Estimates, from a fitted model

Each compound, then its ML-estimated energy gap [eV]
CdCs₂Te₂ (Ibam, #72) is 2.96
KGe₃P₃ is 1.90
SnBeSN is 1.71
In₂FeS₃.₉Se₀.₁ is 1.40
RhKGeS₄ is 1.78
Bi₂ZnSe₄ is 0.79
Pb0.96Ba0.04Se is 0.27
Cs₂AgBi₀.₀₂Sb₀.₉₈Br₆ is 2.15
DyAlS₀.₆O₂.₄ is 4.75
Ce₀.₀₃La₀.₉₇I₃ is 3.20
Dy₁.₇Eu₀.₃O₃ is 3.93
Ce₁.₄Sc₀.₆Br₅ is 2.19
Al₂Er₂Cl₂O₅ is 6.48
Bi₂Se₂.₄₈S₀.₅₂ is 0.39
CuTiK₂S₄ is 2.08
TlSbP₂S₆ (P2₁, #4) is 2.35
Pna21 MnBe(GeN2)2 is 3.12
YBa₂PO₆ is 5.83
Bi₃Co₂S₃Br₇ is 1.61
Pb₀.₉₇Bi₀.₀₃Te₀.₆Se₀.₃₅S₀.₀₅ is 0.26
ZnLi₂C is 1.58
MgAgNaSe₂ is 2.23
PtSe₁.₅S₀.₅ is 0.84
Al₁.₉₇Ga₀.₀₃O₃ is 8.60